Estimates, from a fitted model

For each compound: ML-estimated refractive index; ML-estimated low-frequency dielectric constant
Al1.75Fe0.25NiO4: 1.92, 9.7
Rb3BiSb2: 3.11, 11.8
Ba4CaCo3F16: 1.50, 10.4
SbHg: 4.50, 34.6
NaSmV2O7: 1.93, 10.9
Ag2GeF6 (Fm-3m): 1.50, 6.8
K2Ba0.12Ca1.88S3O12: 1.53, 7.0
SrFeH3N4O10: 1.71, 6.4
GaCoS0.8O2.2: 2.19, 10.4
NF4PO3: 1.40, 3.51
K8ZnS5: 1.84, 7.1
LiBaPO4: 1.65, 9.2
CaHfF6 (Fm-3m): 1.34, 4.86
LaPrS3: 2.75, 20.7
Sr3Fe2Si3O12: 1.85, 10.6
SrSc2ZnO5: 2.02, 17.9